* amorphous Y0.7Nb0.3O1.8 on monolayer WS2: ML-r2SCAN with hybrid band edges (remark: a learned potential made the glass; this method failed a lab check) conduction band lineup (Y<sub>0.7</sub>Nb<sub>0.3</sub>O<sub>1.8</sub> measured from WS<sub>2</sub>) 2.1 eV
* amorphous Y<sub>0.6</sub>Al<sub>0.4</sub>O<sub>1.09</sub>N<sub>0.27</sub>/GaN heterojunction: ML-r2SCAN with hybrid band edges (remark: a learned potential made the glass; this method failed a lab check) conduction band lineup (Y<sub>0.6</sub>Al<sub>0.4</sub>O<sub>1.09</sub>N<sub>0.27</sub> measured from GaN) 1.5 eV
* amorphous GeZnO<sub>3</sub>/GaN heterojunction: ML-r2SCAN with hybrid band edges (remark: a learned potential made the glass; this method failed a lab check) conduction band lineup (GeZnO<sub>3</sub> measured from GaN) 0.5 eV
* amorphous Zr0.9Ba0.1O1.9 on GaN: ML-r2SCAN with hybrid band edges (remark: a learned potential made the glass; this method failed a lab check) conduction band lineup (Zr<sub>0.9</sub>Ba<sub>0.1</sub>O<sub>1.9</sub> measured from GaN) 1.5 eV
* amorphous P<sub>0.6</sub>Cd<sub>0.4</sub>O<sub>1.9</sub>/4H-SiC heterojunction: ML-r2SCAN with hybrid band edges (remark: a learned potential made the glass; this method failed a lab check) conduction band lineup (P<sub>0.6</sub>Cd<sub>0.4</sub>O<sub>1.9</sub> measured from 4H-SiC) 1.6 eV
* amorphous Si<sub>0.9</sub>Nb<sub>0.1</sub>O<sub>2.05</sub>/InGaAs<sub>2</sub> heterojunction: ML-r2SCAN with hybrid band edges (remark: a learned potential made the glass; this method failed a lab check) conduction band lineup (Si<sub>0.9</sub>Nb<sub>0.1</sub>O<sub>2.05</sub> measured from InGaAs<sub>2</sub>) 3.6 eV
* amorphous Zr<sub>0.9</sub>Y<sub>0.1</sub>O<sub>1.95</sub>/4H-SiC heterojunction: ML-r2SCAN with hybrid band edges (remark: a learned potential made the glass; this method failed a lab check) conduction band lineup (Zr<sub>0.9</sub>Y<sub>0.1</sub>O<sub>1.95</sub> measured from 4H-SiC) 0.3 eV
* amorphous Er<sub>0.7</sub>Nb<sub>0.3</sub>O<sub>1.8</sub>/Ge heterojunction: ML-r2SCAN with hybrid band edges (remark: a learned potential made the glass; this method failed a lab check; 4f levels left out) conduction band lineup (Er<sub>0.7</sub>Nb<sub>0.3</sub>O<sub>1.8</sub> measured from Ge) 2.1 eV
* amorphous B<sub>0.6</sub>Ta<sub>0.4</sub>O<sub>1.9</sub>/InP heterojunction: ML-r2SCAN with hybrid band edges (remark: a learned potential made the glass; this method failed a lab check) conduction band lineup (B<sub>0.6</sub>Ta<sub>0.4</sub>O<sub>1.9</sub> measured from InP) 2.3 eV
* amorphous La<sub>2</sub>O<sub>3</sub>/Si<sub>3</sub>Ge heterojunction: ML-r2SCAN with hybrid band edges (remark: a learned potential made the glass; this method failed a lab check) conduction band lineup (La<sub>2</sub>O<sub>3</sub> measured from Si<sub>3</sub>Ge) 2.0 eV
* amorphous Er<sub>0.7</sub>Sr<sub>0.3</sub>O<sub>1.35</sub>/4H-SiC heterojunction: ML-r2SCAN with hybrid band edges (remark: a learned potential made the glass; this method failed a lab check; 4f levels left out) conduction band lineup (Er<sub>0.7</sub>Sr<sub>0.3</sub>O<sub>1.35</sub> measured from 4H-SiC) -0.3 eV
* amorphous Gd<sub>0.8</sub>Hf<sub>0.2</sub>O<sub>1.6</sub>/GaN heterojunction: ML-r2SCAN with hybrid band edges (remark: a learned potential made the glass; this method failed a lab check) conduction band lineup (Gd<sub>0.8</sub>Hf<sub>0.2</sub>O<sub>1.6</sub> measured from GaN) 1.5 eV
* amorphous CaO/Si<sub>3</sub>Ge heterojunction: ML-r2SCAN with hybrid band edges (remark: a learned potential made the glass; this method failed a lab check) conduction band lineup (CaO measured from Si<sub>3</sub>Ge) 1.3 eV
* amorphous Sc<sub>0.7</sub>La<sub>0.3</sub>O<sub>0.91</sub>N<sub>0.39</sub>/GaN heterojunction: ML-r2SCAN with hybrid band edges (remark: a learned potential made the glass; this method failed a lab check) conduction band lineup (Sc<sub>0.7</sub>La<sub>0.3</sub>O<sub>0.91</sub>N<sub>0.39</sub> measured from GaN) 1.1 eV
* amorphous Be<sub>0.5</sub>Si<sub>0.5</sub>Se<sub>1.09</sub>N<sub>0.27</sub>/InAs heterojunction: ML-r2SCAN with hybrid band edges (remark: a learned potential made the glass; this method failed a lab check) conduction band lineup (Be<sub>0.5</sub>Si<sub>0.5</sub>Se<sub>1.09</sub>N<sub>0.27</sub> measured from InAs) 2.9 eV
* amorphous Y<sub>0.6</sub>Ga<sub>0.4</sub>O<sub>1.09</sub>N<sub>0.27</sub>/SiGe heterojunction: ML-r2SCAN with hybrid band edges (remark: a learned potential made the glass; this method failed a lab check) conduction band lineup (Y<sub>0.6</sub>Ga<sub>0.4</sub>O<sub>1.09</sub>N<sub>0.27</sub> measured from SiGe) 1.3 eV
* amorphous Ho<sub>2</sub>Ge<sub>2</sub>O<sub>7</sub>/WSe<sub>2</sub> monolayer heterojunction: ML-r2SCAN with hybrid band edges (remark: a learned potential made the glass; this method failed a lab check; 4f levels left out) conduction band lineup (Ho<sub>2</sub>Ge<sub>2</sub>O<sub>7</sub> measured from WSe<sub>2</sub>) 1.0 eV
* amorphous SmTaO<sub>4</sub>/In<sub>2</sub>AsP heterojunction: ML-r2SCAN with hybrid band edges (remark: a learned potential made the glass; this method failed a lab check; 4f levels left out) conduction band lineup (SmTaO<sub>4</sub> measured from In<sub>2</sub>AsP) 2.7 eV
* amorphous Be0.5Ta0.5O1.5N0.17 on 4H-SiC: ML-r2SCAN with hybrid band edges (remark: a learned potential made the glass; this method failed a lab check) conduction band lineup (Be<sub>0.5</sub>Ta<sub>0.5</sub>O<sub>1.5</sub>N<sub>0.17</sub> measured from 4H-SiC) 0.3 eV
* amorphous Hf0.7Ge0.3O2 on monolayer MoS2: ML-r2SCAN with hybrid band edges (remark: a learned potential made the glass; this method failed a lab check) conduction band lineup (Hf<sub>0.7</sub>Ge<sub>0.3</sub>O<sub>2</sub> measured from MoS<sub>2</sub>) 1.9 eV
* amorphous Hf0.9Ba0.1O1.9 on 4H-SiC: ML-r2SCAN with hybrid band edges (remark: a learned potential made the glass; this method failed a lab check) conduction band lineup (Hf<sub>0.9</sub>Ba<sub>0.1</sub>O<sub>1.9</sub> measured from 4H-SiC) 0.8 eV
* amorphous Sc<sub>2</sub>O<sub>3</sub>/Ge<sub>7</sub>Sn heterojunction: ML-r2SCAN with hybrid band edges (remark: a learned potential made the glass; this method failed a lab check) conduction band lineup (Sc<sub>2</sub>O<sub>3</sub> measured from Ge<sub>7</sub>Sn) 3.0 eV
* amorphous GaYO<sub>3</sub>/WSe<sub>2</sub> monolayer heterojunction: ML-r2SCAN with hybrid band edges (remark: a learned potential made the glass; this method failed a lab check) conduction band lineup (GaYO<sub>3</sub> measured from WSe<sub>2</sub>) 1.3 eV
* amorphous Mg<sub>0.8</sub>Ge<sub>0.2</sub>S<sub>1.2</sub>/GaSb heterojunction: ML-r2SCAN with hybrid band edges (remark: a learned potential made the glass; this method failed a lab check) conduction band lineup (Mg<sub>0.8</sub>Ge<sub>0.2</sub>S<sub>1.2</sub> measured from GaSb) 1.6 eV
* amorphous Ti<sub>0.8</sub>Ta<sub>0.2</sub>O<sub>1.53</sub>N<sub>0.38</sub>/GaSb heterojunction: ML-r2SCAN with hybrid band edges (remark: a learned potential made the glass; this method failed a lab check) conduction band lineup (Ti<sub>0.8</sub>Ta<sub>0.2</sub>O<sub>1.53</sub>N<sub>0.38</sub> measured from GaSb) 0.6 eV
* amorphous AlO<sub>0.33</sub>N<sub>0.78</sub>/InGaP<sub>2</sub> heterojunction: ML-r2SCAN with hybrid band edges (remark: a learned potential made the glass; this method failed a lab check) conduction band lineup (Al<sub>1</sub>O<sub>0.33</sub>N<sub>0.78</sub> measured from InGaP<sub>2</sub>) 1.3 eV
* amorphous B<sub>0.7</sub>Al<sub>0.3</sub>O<sub>1.5</sub>/InAs heterojunction: ML-r2SCAN with hybrid band edges (remark: a learned potential made the glass; this method failed a lab check) conduction band lineup (B<sub>0.7</sub>Al<sub>0.3</sub>O<sub>1.5</sub> measured from InAs) 5.1 eV
* amorphous Si<sub>0.8</sub>Al<sub>0.2</sub>O<sub>1.63</sub>N<sub>0.18</sub>/Si heterojunction: ML-r2SCAN with hybrid band edges (remark: a learned potential made the glass; this method failed a lab check) conduction band lineup (Si<sub>0.8</sub>Al<sub>0.2</sub>O<sub>1.63</sub>N<sub>0.18</sub> measured from Si) 2.6 eV
* amorphous Ta<sub>0.9</sub>La<sub>0.1</sub>O<sub>1.75</sub>N<sub>0.44</sub>/4H-SiC heterojunction: ML-r2SCAN with hybrid band edges (remark: a learned potential made the glass; this method failed a lab check) conduction band lineup (Ta<sub>0.9</sub>La<sub>0.1</sub>O<sub>1.75</sub>N<sub>0.44</sub> measured from 4H-SiC) -0.1 eV
* amorphous Nb0.5Zr0.5O1.64N0.41 on GaN: ML-r2SCAN with hybrid band edges (remark: a learned potential made the glass; this method failed a lab check) conduction band lineup (Nb<sub>0.5</sub>Zr<sub>0.5</sub>O<sub>1.64</sub>N<sub>0.41</sub> measured from GaN) 0.4 eV
* amorphous Sr<sub>0.8</sub>Y<sub>0.2</sub>O<sub>0.8</sub>N<sub>0.2</sub>/4H-SiC heterojunction: ML-r2SCAN with hybrid band edges (remark: a learned potential made the glass; this method failed a lab check) conduction band lineup (Sr<sub>0.8</sub>Y<sub>0.2</sub>O<sub>0.8</sub>N<sub>0.2</sub> measured from 4H-SiC) -0.8 eV
* amorphous Mg0.8P0.2O1.3 on GaN: ML-r2SCAN with hybrid band edges (remark: a learned potential made the glass; this method failed a lab check) conduction band lineup (Mg<sub>0.8</sub>P<sub>0.2</sub>O<sub>1.3</sub> measured from GaN) 2.2 eV